Compound	Space group	Method	Remark	Result
Ac2O(PtN2)2	C2/c, no. 15	ML-HSE06	-	estimated band gap 1.4 eV
AlxGa1−xAs (x = 0.875)–AlAs1−xPx (x = 0.5625) heterointerface on GaAs(110)	-	ML-HSE06+SOC	this method failed a lab check	electron barrier from the first layer into the second -0.2 eV
Pt3Sn(111)/CaMoO4(001)	-	ML-r²SCAN+rVV10	this method failed a lab check	work of separation 0.5 J/m²
LiS2	Pnnm, no. 58	ML-r²SCAN and HSE06	-	electronic permittivity 4.6